Estimates, from a fitted model

compound | ML-estimated high-frequency dielectric constant
Sn2SeSb2S4 = 12.2
Ge0.93Sn0.07 = 17.9
Ni2Te3S8 = 10.2
NiO0.87F0.13 = 4.67
Zn2PdO4 = 5.8
ZnCl (space group F-43m) = 3.56
BaEu2O4 = 4.30
Cd2Si (space group Fm-3m) = 17.3
BeIr2S5 = 11.2
Ge(La3O5)4 = 3.97
SnHgI4 = 6.3
K3Bi2F9 = 2.56
Al0.12B0.38Ga0.15In0.35P = 9.4
Ga2CoSe4 (space group Fd-3m) = 7.5
SrTi(OCl)4·Cl2O (space group P-1) = 3.38
Tm2FeSe4 = 6.9
TiZn2Te4 = 10.2
SrAl2Bi2O7 (space group R32) = 3.66
Li3Tb2TaO7 = 3.83
Na2SO3.4Se0.6 = 2.59
EuBeO3 = 4.97
Ga0.6Cr0.4CuSe2 = 8.9
TbIn7Pd2S14 = 7.7
Cd0.98Mg0.02As2 = 11.3